CuP (space group P63/mmc) by ML-r²SCAN => E-modulus 109 GPa
KMgRhCl₆ (potassium magnesium rhodium chloride) (space group P312) by ML-r²SCAN+rVV10 => effective mass of holes in the c direction 10.2 m₀
Sr-Mg-Au-Ga compound Sr₂MgAu₃Ga₄ (space group P4̄m2) by ML-r²SCAN => ε_1 at 633 nm -10.0
BaSrGaSiN (space group P21/m) by ML-r²SCAN+rVV10 shifted to the HSE06 gap => birefringence value (Δn) at λ = 589 nm 0.91
RbLiO (rubidium lithium oxide) (space group Pnma) by ML-r²SCAN => strongest IR peak position 511 1/cm
Sr4OS3 (space group R-3m) by ML-r²SCAN and r²SCAN+rVV10 => lattice contribution to the permittivity ε_latt 8.4
ordered Mg₀.₇₅Cd₀.₂₅S (space group Pmn2₁) by ML-r²SCANh => ρ 2.81 g/cm³
Cs3Sb2I9 (space group P-3m1) by ML-r²SCAN+rVV10 shifted to the HSE06 gap => theoretical maximum power conversion efficiency of a 0.5 μm thick solar cell from direct absorption 20.3 %
Mg₃Ga₂Cl₈ (magnesium gallium chloride) (space group C2/m) by ML-r²SCAN+rVV10 shifted to the HSE06 gap => direct absorption coefficient at 589 nm 0.0 per μm
CuGaSeS (space group Pmc2₁), neutral Ga vacancy (V_Ga), Ga-rich limit by ML-r²SCAN => defect formation energy without geometry optimisation 3.35 eV
InTi₄N₃ (indium titanium nitride) (space group P6₃/mmc) by ML-r²SCAN => SOC-corrected cohesive energy 5.99 eV atom⁻¹
Ca2Ag4F3Yb (space group Pmm2) by ML-r²SCAN (remark: probably metallic, and in good metals electrons carry most of the heat) => theoretical minimum κ_L 0.580 W/m-K
Hf2MnCu (space group P4/mmm) by ML-r²SCAN => single-crystal elastic constant C11 184 GPa
AgCo₂P₃O₁₀ (space group I4₁/amd) by ML-r²SCAN+U shifted to the HSE06 gap => theoretical maximum power conversion efficiency of a 0.5 μm thick solar cell from direct absorption 0.0 %
Ta₃Pd₈W₄Se (tantalum palladium tungsten selenide) (space group P4/mbm), (211) face by ML-r²SCAN => direction-averaged surface stress (tensile positive) 2.28 N/m
Si₇SnB₃N₁₃ (space group P1̄) by ML-DD-r²SCANH with spin-orbit coupling => difference between the lowest direct and fundamental band gaps (E_dir − E_g) in DD-r2SCANH 0.186 eV